Surrogate-model predictions (not simulated directly):

[ML-r²SCAN] Ag5AlF8 (space group P6322): bulk modulus = 71 GPa
[ML-HSE06+SOC] Cd0.875Mg0.125S0.9375Te0.0625/In0.125Al0.4375Ga0.4375P on GaAs(110) (remark: this method failed a lab check): barrier height for holes going from Cd0.875Mg0.125S0.9375Te0.0625 to In0.125Al0.4375Ga0.4375P = -0.56 eV
[ML-r2SCAN+rVV10 with HSE06 band edges] bismuth(01-12) contact to 1L-SnSe2 (remark: this method failed a lab check): electron injection barrier = 0.12 eV
[ML-r²SCAN] Ge27Ga18Se55 glass (remark: a learned potential made the glass): static relative permittivity = 16.2
[an ML model of a learned potential] As28Si9Se63 glass: volumetric mass density = 3.89 g/cm3
[ML-r2SCAN+U+rVV10] tungsten bronze-type K2CeTa5O15: estimated energy band gap = 1.34 eV
[ML-r2SCAN on a learned potential's paths] orthorhombic Nb3ReOs7 (space group Cmcm, no. 63), Os_i migration, path: the easiest: E_mig = 0.76 eV
[ML-r2SCAN+rVV10] Ge25Ag9Te66 glass (remark: a learned potential made the glass): volumetric mass density = 5.86 g/cm3
[ML-r²SCAN] cubic Ba8CaB6N12 (space group Pm-3m, no. 221): estimated energy band gap = 2.53 eV
[ML-r²SCAN] hexagonal Tl2In3HO8 (space group P63mc, no. 186): electronic contribution to the dielectric constant = 5.12
[ML-r²SCAN] tetragonal DySi2Sn5Rh5 (space group I4/mmm, no. 139), neutral dysprosium vacancy (V_Dy), Dy-rich limit: formation energy E_f = 3.13 eV
[ML-HSE06+SOC] In0.0625Al0.1875Ga0.75N/Al0.8125Ga0.1875N on GaN(0001) (remark: this method failed a lab check): barrier height for holes going from In0.0625Al0.1875Ga0.75N to Al0.8125Ga0.1875N = 0.39 eV